Hf2Mg4Si2SnS8O5 (space group P-1) | ML-r2SCAN | electronic dielectric permittivity ε_el (r2SCAN meta-GGA) 5.1
CaSn3O4 (space group P-62c) | ML-HSE06 | clamped-ion dielectric permittivity ε(∞) 5.8
Sr5(NbO4)3Br (space group P63/m) | ML-r2SCAN | clamped-ion dielectric permittivity ε(∞) 3.3
LuMg3Zr3F21 (space group P4212) | ML-PBE0 | clamped-ion dielectric permittivity ε(∞) 2.0
ZnCa3O7 (space group R-3) | ML-r²SCAN+U | clamped-ion dielectric permittivity ε(∞) 3.4
Ba9Li8Zn3O16 (space group P42/mnm) | ML-r2SCAN | clamped-ion dielectric permittivity ε(∞) 3.8
Sr2MgZn3Sb4 (space group R3m) | ML-HSE06 | clamped-ion dielectric permittivity ε(∞) 12
MgMoO4 (space group Pbcn) | ML-r2SCAN | clamped-ion dielectric permittivity ε(∞) 4.3